Source of all values: a machine-learned model estimating the named method's output, not calculations or measurements. Some random noise has been added.

ML-predicted r2SCAN puts the energy of segregation (dopant at the optimal interface site minus dopant in the semiconductor) for Bi substituting for Si placed at the amorphous Ga2O3-on-Si(001) interface (remark: an idealized interface; a learned potential made the glass) at -0.6 eV.
Modelling the V2C/Si(001) heterointerface hosting an interstitial Mo atom (remark: an idealized interface) with ML-predicted r2SCAN, one finds that the dopant segregation energy (best interface site relative to the semiconductor interior, negative if the interface is preferred) is about -2.38 eV.
Density functional theory with ML-predicted r2SCAN puts the dopant segregation energy for an extra Hf atom between lattice sites at the interface between YZn3 and Si(110) (remark: an idealized interface) at about -2.78 eV.
Next is Sc at an interstitial site at the interface of Si(111) with an overlayer of Zr5Ge3 (remark: an idealized interface), where ML-predicted r2SCAN puts the interface segregation energy at about -2.2 eV.
